Estimates from a network trained on simulations for materials that may not exist (not first-principles results).

Formula & Symmetry & Functional & Remark & Result \\
\hline
Ga$_{3}$Tl$_{6}$Br$_{8}$F$_{7}$ & I4/mmm & ML-r2SCAN+rVV10 & - & hole mass 1.7 m_e \\
platinum chromium aluminum silicide (Pt$_{3}$CrAl$_{3}$Si$_{2}$) & P-62m & ML-DFT-r2SCAN & - & bulk modulus 165 GPa \\
Si0.5625Ge0.4375/Si0.1875Ge0.8125 on GaAs(001) & - & ML-HSE06 + SOC & this method failed a lab check & hole barrier from the first layer into the second -0.2 eV \\
Ba5LiSnBS8 & P4 & ML-DFT-HSE06 & - & predicted band gap 2.5 eV \\